# Values estimated by a neural network (not simulated directly)

Q: What does ML-r2SCAN give for the Mg2O7Te2(021) surface (Cm)?
A: The ionization energy is 6.85 eV.